hexagonal CeCuSc in P6₃/mmc, no. 194 / ML-DFT (r2SCAN) / estimated band-gap energy: 0.00 eV